Machine-learning estimates for known or invented materials:

Calculations on N4 S2 Sn1 Zn1 (100) [I-4, no. 82] with ML-r²SCAN yield an E<sub>ads</sub>(Cl) from r2SCAN of -0.9 eV.

Calculations on amorphous Ta<sub>16</sub>Zr<sub>11</sub>La<sub>4.4</sub>O<sub>68.6</sub> with ML-r2SCAN with HSE06's shift (remark: a learned potential made the glass; this method failed a lab check) yield a predicted Tauc gap of 4.9 eV.

Calculations on a film of Ho<sub>0.7</sub>Nb<sub>0.3</sub>O<sub>1.8</sub> on GaN with ML-r2SCAN with hybrid band edges (remark: a learned potential made the glass; this method failed a lab check; 4f levels left out) yield a conduction band offset (barrier for electrons) of 1.2 eV.

With ML-r2SCAN+rVV10, we obtain for 1L-HfSe<sub>2</sub> in contact with TiN (100) a W<sub>ad</sub> (unrelaxed) of 0.9 J m-2.

With ML-r2SCAN+D4, we obtain for Te1 Zn1 (100) [Pnma, no. 62] an ionization potential of 5.4 eV.

Calculations on monolayer ZrSe2 on MoSi2(110) with ML-r2SCAN+rVV10 yield a W<sub>ad</sub> (unrelaxed) of 0.9 J m-2.

Calculations on CaSiO2 [P21] with ML-r²SCAN yield a hole effective mass of 0.8 m₀.

Calculations on an isolated Mo solute atom in Rh [Im-3m, no. 229] with ML-r²SCAN yield a solution energy relative to the elemental solute of -1.0 eV.

Calculations on Ca1 P3 Pd4 (102) [P4/mmm, no. 123] with an ML model of the study of adsorption in HSE06+D4 (starting from r2SCAN's structures) yield an OH adsorption energy (HSE06+D4) of -0.8 eV.

Calculations on the tetragonal ZrO<sub>2</sub> (001)/tetragonal Ga<sub>2</sub>Te<sub>5</sub> (121) heterojunction with ML-r2SCAN+rVV10 with HSE06 band edges yield a VBO (ZrO<sub>2</sub> relative to Ga<sub>2</sub>Te<sub>5</sub>) of -3.4 eV.

Calculations on La1 P1 Pd1 (10-11) [P-6m2, no. 187] with ML-r²SCAN yield a work function of 2.8 eV.

Calculations on C1 Sc2 [P-3m1, no. 164] with ML-GGA-PBEsol yield a ρ(300 K) of 30 μΩ-cm.

With ML-r2SCAN with HSE06 band edges, we obtain for the AlAs (001)/YGe interface (remark: this method failed a lab check) an n-type SBH of 0.5 eV.

Calculations on Co3 Ga1 O16 Si8 [P4/mmm, no. 123] with ML-HSE yield an ε<sub>∞</sub> of 3.0.

Calculations on P-AuBr (100) (from the bulk band edges) with ML-r2SCAN+rVV10 yield an ionization potential of 5.7 eV.

With ML-r²SCAN, we obtain for the Ge (111)/NbAl<sub>3</sub> interface an interfacial energy γ of 1.3 J m-2.

Calculations on Ca2 O4 Zr1 [Pnma, no. 62] with ML-r²SCAN (remark: without LO-TO splitting) yield a maximum zone-center phonon frequency (no LO-TO splitting) of 721 cm-1.

With ML-r²SCAN, we obtain for Bi2 Li2 O12 Ti3 Zr1 [P4, no. 75] a ΔH<sub>f</sub> of -2.7 eV per atom.

Calculations on LuScO3 [Pnma] with ML-r2SCAN, quasi-harmonic to first order yield a mean linear thermal expansion coefficient at 300 K from r2SCAN of 8 10⁻⁶/K.

With ML-HSE06+D3, we obtain for Ba16 O2 Pt1 Rh3 [P-1, no. 2] a predicted band gap of 0.0 eV.

With ML-r2SCAN with HSE06 band edges, we obtain for the Ge (001)/NbC interface (remark: this method failed a lab check) an n-type SBH of 0.6 eV.

With ML-r²SCAN, we obtain for Al24 Er5 Ga8 Ge16 Mn12 [Cmmm, no. 65] a bulk modulus K of 93 GPa.

Calculations on Pm-3m LaMg(111) on Pnma Sr3SiO(010) with ML-r2SCAN+rVV10 (remark: this method failed a lab check) yield a work of separation W<sub>sep</sub> of 1.4 J m-2.

Calculations on Al0.0625Ga0.9375As/ZnS0.1875Se0.75Te0.0625 on Ge(001) with ML-HSE06+SOC (remark: this method failed a lab check) yield a CBO (ZnS<sub>0.1875</sub>Se<sub>0.75</sub>Te<sub>0.0625</sub> relative to Al<sub>0.0625</sub>Ga<sub>0.9375</sub>As) of 0.1 eV.